Compound	Space group	Case	Method	Remark	Result
amorphous Sb55Se38Te7	-	-	ML-r²SCAN with HSE06's shift	a learned potential made the glass; this method failed a lab check	estimated optical band gap Eg from the Tauc plot 0.62 eV
MnSnVF6	P-31c	-	ML-r²SCAN+U	-	electron effective mass m* 0.71 m₀
C20H11F2NO2	P-1	-	ML-r²SCAN	-	electron effective mass m* 7.0 m₀
ScTi2MnCO8	P-6m2	-	ML-r²SCAN+U	-	shear modulus μ 61 GPa
double-layer MnSb2F12	-	-	ML-r²SCAN+rVV10	this method failed a lab check	energy per unit area required to separate the layers 0.279 J/m^2
Sr2CaAg3S4	P-4m2	-	ML-r²SCAN+rVV10	-	shear modulus μ 21.1 GPa
amorphous 51SiO2-44.8TiO2-4.2B2O3 (mol%)	-	-	ML-r²SCAN+rVV10	a learned potential made the glass	Young's modulus 67 GPa
La3BN	Pnma	-	ML-GGA-PBEsol	-	estimated bandgap energy 0.00 eV
Ti5CN3	R3m	-	ML-r²SCAN	-	shear modulus μ 142 GPa
Sc2BeN	P63/mmc	-	ML-r²SCAN+rVV10	-	estimated bandgap energy 0.00 eV
amorphous Ga9Ge13Te78	-	-	ML-r²SCAN+rVV10	a learned potential made the glass	formation energy E_f 0.00 eV per atom
Li6WO6(10-11) surface	R-3	-	ML-r²SCAN	-	surface formation energy 0.68 J/m^2
PtSe2	Pa-3	(100) surface	ML-r²SCAN	-	r²SCAN ΔE_ads(O) 2.14 eV
LiN3·H2O	P63/mcm	-	ML-r²SCAN	-	formation energy -0.52 eV per atom
Ba2SrGe2	C2/c	-	ML-r²SCAN, quasi-harmonic to first order	-	mean linear thermal expansion coefficient at room temperature from r2SCAN 16.2 ppm/°C
In0.1875Ga0.8125N/Mg0.25Cd0.0625Zn0.6875O on GaN(0001)	-	-	ML-HSE06 + spin-orbit coupling	this method failed a lab check	conduction band discontinuity ΔEc (positive if higher in the second layer) 0.33 eV
Cu3Au(111) on a NbN(110) (rock salt type) substrate	-	-	ML-r²SCAN+rVV10	this method failed a lab check	reversible work per unit area to separate the interface into two free surfaces 2.75 J/m^2
La7MgBr3N5(110) surface	P4/mmm	-	ML-RPBE	-	H adsorption energy (RPBE) -0.54 eV
SrOsF6	P-1	-	ML-r²SCAN	-	hole effective mass 17.3 m₀
Pd on AlN(0001)	-	-	ML-r²SCAN	-	interfacial energy per unit area (γ_int) 1.65 J/m^2
Hf3Pd2Ga9(120) surface	Pmmm	-	ML-r²SCAN	-	surface formation energy 1.19 J/m^2
ordered CaSe0.75S0.25	R3m	-	ML-r²SCAN+D4	-	incompressibility 34.9 GPa
Sr2AgInP2H2	Pccm	-	ML-GGA-PBEsol	-	formation energy -0.61 eV per atom
AgNiSbS3	P212121	strontium on the silver site (Sr_{Ag})	ML-r²SCAN with HSE06 band edges	further charges may be stable	charge-state transition level (0/+) referenced to the VBM 1.49 eV
amorphous As25Sb19Ga56	-	-	ML-r²SCAN+D3	a learned potential made the glass	energy of formation -0.30 eV per atom
amorphous Zn30Se32Te38	-	-	ML-r²SCAN+rVV10	a learned potential made the glass	Young's modulus 26.5 GPa
Be24Zn7SiO32	Cm	-	ML-r²SCAN	-	incompressibility 194 GPa
ZrZnPt2AuO5	P-1	-	ML-GGA-PBEsol	-	shear modulus μ 51 GPa
Ni3Cr10O18(0001) surface	P-3	from the bulk band edges	ML-HSE	-	E_vac − E_VBM 5.80 eV
amorphous Sn38Se62	-	-	ML-r²SCAN+rVV10	a learned potential made the glass	gravimetric density 5.27 g/cm³
PdGa	P4/mmm	(101) surface	ML-RPBE	-	RPBE Ead(OH) 0.22 eV
film of hexagonal MoC(11-20) on tetragonal TaAs(103)	-	-	ML-r²SCAN+rVV10	this method failed a lab check	work per unit area to separate the interface into two free surfaces 2.83 J/m^2